Values estimated by a neural network for real and hypothetical materials (not first-principles results)

ML-r2SCAN+rVV10 with HSE06 band edges gives the monolayer GaTe/ZrC (100) interface (remark: this method failed a lab check) a ΦBn of 0.5 eV.

ML-r2SCAN+rVV10 with HSE06 band edges gives the monolayer ZrS2/WSi2 (110) interface (remark: this method failed a lab check) a ΦBn of 0.4 eV.

ML-r2SCAN+rVV10 with HSE06 band edges predicts that monolayer Sb2Te3 on Td-MoTe2 (remark: this method failed a lab check) has a ΦBn of 0.3 eV.

ML-r2SCAN+rVV10 with HSE06 band edges predicts that the monolayer PdSe2/Sc (10-10) interface (remark: this method failed a lab check) has a ΦBn of 1.2 eV.

ML-r2SCAN+rVV10 with HSE06 band edges gives the monolayer Bi2Te3/Pd (111) interface (remark: this method failed a lab check) a ΦBn of -0.4 eV.

ML-r2SCAN+rVV10 with HSE06 band edges predicts that the monolayer PtSe2/Ru (10-10) interface (remark: this method failed a lab check) has a ΦBn of 1.3 eV.

ML-r2SCAN+rVV10 with HSE06 band edges gives monolayer GaS on Ru(10-10) (remark: this method failed a lab check) a ΦBn of 0.9 eV.

ML-r2SCAN+rVV10 with HSE06 band edges gives the monolayer GeSe/W (111) interface (remark: this method failed a lab check) a ΦBn of 1.1 eV.

ML-r2SCAN+rVV10 with HSE06 band edges gives the monolayer BiOCl/In (001) interface (remark: this method failed a lab check) a ΦBn of -0.3 eV.

ML-r2SCAN+rVV10 with HSE06 band edges predicts that monolayer HfS2 on Co(10-10) (remark: this method failed a lab check) has a ΦBn of 0.4 eV.

ML-r2SCAN+rVV10 with HSE06 band edges predicts that the monolayer MoTe2/1T-TaS2 interface (remark: this method failed a lab check) has a ΦBn of 1.2 eV.

ML-r2SCAN+rVV10 with HSE06 band edges predicts that the monolayer BiOCl/TiS2 interface (remark: this method failed a lab check) has a ΦBn of 1.3 eV.